Machine-learning estimates, not calculations

Formula, Space group, Case, Functional, Remark, Result
fluorite CaF2, -, Y_Ca-H_i complex, ML-HSE06, shallow levels aren't counted, position of the +2/0 level above the VBM 5.33 eV
germanium, -, B_Ge-Mn_Ge pair, estimated HSE06, shallow levels aren't counted, energy of the 0/-1 transition above the valence band top 0.34 eV
wurtzite GaN, P63mc, Na occupying one Ga site immediately neighbouring the Ca_Ga substitutional defect, surrogate HSE06, shallow levels aren't counted, ε(-2/-3) referenced to the valence band edge 1.92 eV
2H-WSe2, P63/mmc, substitutional Zn on the W site and one O atom in an interstitial position on neighbouring sites, surrogate HSE06, shallow levels aren't counted, -2/-3 ionization level above the VBM 1.29 eV
β-Ga2O3, -, extra H atom between lattice sites as a nearest neighbour of P at a site normally held by O, ML-HSE06, shallow levels aren't counted, position of the +6/+4 level above the VBM 1.06 eV
alpha-quartz GeO2, -, nearest-neighbour configuration of the N_O substitutional defect and the Mg-on-Ge substitution, surrogate HSE06, shallow levels aren't counted, E(-1/-2) − E_VBM 3.99 eV
bixbyite In2O3, -, Cu_i-Li_i complex, ML-estimated HSE06, shallow levels aren't counted, transition level above valence band (+3/+2) 1.05 eV
"Hf0.5Zr0.5O2 in hafnia's polar orthorhombic form, with Hf and Zr in alternate (001) planes", -, single Ta atom replacing Zr and Al occupying one Zr site side by side, ML-estimated HSE06, shallow levels aren't counted, energy of the -2/-4 transition above the valence band top 5.31 eV